Within ML-HSE06, K5SbO5 in P-43n, #218 is found to have an estimated minimum vertical gap between the valence and conduction bands of 2.95 eV.
Within ML-HSE06, PbTlBr3 in Pm, #6 is found to have an estimated minimum vertical gap between the valence and conduction bands of 3.35 eV.
Bi3LuO6 in R3c, #161 was studied in ML-HSE06, where its estimated minimum vertical gap between the valence and conduction bands equals 3.43 eV.
NiFeZn3SrO9 in Fmm2, #42 was studied in ML-r2SCAN+U+rVV10, where its estimated minimum vertical gap between the valence and conduction bands equals 0.49 eV.